Estimated by a model fitted to DFT

Calculations on orthorhombic Sb2S3(100) with a cubic VIr3(110) overlayer with ML-predicted r2SCAN+rVV10 (remark: this method failed a lab check: work of separation) yield an ideal work of separation of 2.57 J m-2. Calculations on cubic ZrO2(110) with a monoclinic HfSe3(10-1) overlayer with ML-predicted r2SCAN+rVV10 yield an ideal work of separation of 0.85 J m-2. With ML-predicted r2SCAN+rVV10, we obtain for P-6m2 WC(11-20) on P41212 SiO2(001) (remark: this method failed a lab check: work of separation) an ideal work of separation of 2.5 J m-2. Calculations on orthorhombic BaTiO3(100) with a cubic MgPd(110) overlayer with ML-predicted r2SCAN+rVV10 (remark: this method failed a lab check: work of separation) yield an ideal work of separation of 1.34 J m-2. Calculations on tetragonal Zr3GeO8(001) with a cubic MnS(100) overlayer with ML-predicted r2SCAN+rVV10 yield an ideal work of separation of 1.35 J m-2. With ML-predicted r2SCAN+rVV10, we obtain for orthorhombic ZrO2(110) with a rhombohedral ZnTiO3(10-14) overlayer an ideal work of separation of 1.99 J m-2. Calculations on R-3m Sr3P2O8(0001) on Pa-3 RuTe2(111) with ML-predicted r2SCAN+rVV10 yield an ideal work of separation of 0.4 J m-2. With ML-predicted r2SCAN+rVV10, we obtain for orthorhombic LiB3O5(100) with a rhombohedral BiAlO3(11-20) overlayer an ideal work of separation of 1.77 J m-2.